# Output of a DFT surrogate for materials that may not exist

Crystal; Method; Remark; Effective work function [eV]
amorphous SiO₂ with a Ca₃Pt metal gate; ML-DFT-r2SCAN; "a learned potential made the glass; this method failed a lab check"; 2.96